Estimated by a model fitted to DFT

Crystal; Functional; Remark; Ideal work of separation [J/m^2]
SnSe(010) (Cmcm)/rhombohedral RbHoSe2(10-11) stack; estimated r²SCAN+rVV10; -; 0.34
hexagonal PdTe(10-10)/hexagonal Re(0001) stack; estimated r²SCAN+rVV10; -; 2.61
hexagonal TaSi2(0001)/hexagonal BaAgSb(11-20) stack; estimated r²SCAN+rVV10; this method failed a lab check: work of separation; 1.59
bcc Cs(110)/hexagonal Mg(10-10) stack; estimated r²SCAN+rVV10; -; 0.55
cubic FeCo(110)/tetragonal Cu2S(101) stack; estimated r²SCAN+rVV10; this method failed a lab check: work of separation; 2.45
hexagonal NdGa2(0001)/trigonal ZrS2(0001) stack; estimated r²SCAN+rVV10; this method failed a lab check: work of separation; 1.97
hexagonal Zr5Si3(10-10)/rhombohedral Ni3S2(01-12) stack; estimated r²SCAN+rVV10; -; 4.11
tetragonal CuAlS2(101)/cubic LiCl(100) stack; estimated r²SCAN+rVV10; -; 0.24
Ir(001) coating on Si-terminated W5Si3-type W5Si3(110); estimated r²SCAN+rVV10; this method has passed no lab check, and failed one on pairs that react; 4.72
tetragonal CaHI(001)/orthorhombic GeSe(001) stack; estimated r²SCAN+rVV10; -; 0.15
orthorhombic CrB(010)/cubic GeTe(100) stack; estimated r²SCAN+rVV10; this method failed a lab check: work of separation; 2.89
CsCl-type TbZn(111)/tetragonal Ni3P(101) stack; estimated r²SCAN+rVV10; -; 3.47
P63/mmc TiSe(10-10) on R-3m As(0001); estimated r²SCAN+rVV10; -; 0.33
1T-PtTe2(0001)/4H SiC(0001)B stack; estimated r²SCAN+rVV10; this method failed a lab check: work of separation; 0.86
Pm-3m Ti3AlN(110) on R-3m CuCrO2(11-20); estimated r²SCAN+rVV10; this method failed a lab check: work of separation; 3.43
tetragonal MnGa(001)/cubic BaSnO3(100) stack; estimated r²SCAN+rVV10; this method failed a lab check: work of separation; 2.29